Surrogate-model predictions

Within ML-estimated r2SCAN+rVV10, a film of Ir2Si (001) [Pnma] on ZnS (110) [F-43m] (remark: this method failed a lab check: work of separation) is found to have a work of separation of 1.9 J/m².